Estimates for ideal, clean interfaces

Calculations on hexagonal WC (10-10) grown on hexagonal Si3N4 (10-10) with ML-estimated r2SCAN+rVV10 (remark: this method failed a lab check: work of separation) yield a work of separation of 2.6 J/m². Calculations on P63/mmc Re(10-10) on Pnma Co2Si(101) with ML-estimated r2SCAN+rVV10 yield a work of separation of 5.5 J/m².